Predictions of a model fitted to DFT (not calculations):

ML-RPBE run on LaPd6In in P4/mmm, (114) surface finished: adsorption energy of CO by RPBE = -1.6 eV
ML-DFT-r2SCAN run on GeBe3 in P-4m2, (101) surface finished: adsorption energy of Cl by r2SCAN = -1.8 eV
ML-RPBE run on Co2GeO4 in Fd-3m, (100) surface finished: adsorption energy of Cl by RPBE = -0.6 eV
an ML model of the study of adsorption in HSE06+D4 (starting from r2SCAN+rVV10's structures) run on Ni2BO4 in Fd-3m, (100) surface finished: adsorption energy of CO by HSE06+D4 = -0.8 eV
an ML model of the study of adsorption in HSE06+D4 (starting from r2SCAN's structures) run on Rb2MgSnO4 in I-4, (100) surface finished: adsorption energy of H2O by HSE06+D4 = -1.1 eV
ML-RPBE run on CaTi2N3 in Immm, (010) surface finished: adsorption energy of H by RPBE = -0.2 eV
ML-RPBE run on AuCo5 in P6/mmm, (10-10) surface finished: adsorption energy of O by RPBE = 0.3 eV
ML-RPBE run on EuNi2Sb2 in P4/nmm, (100) surface finished: adsorption energy of CO by RPBE = -1.5 eV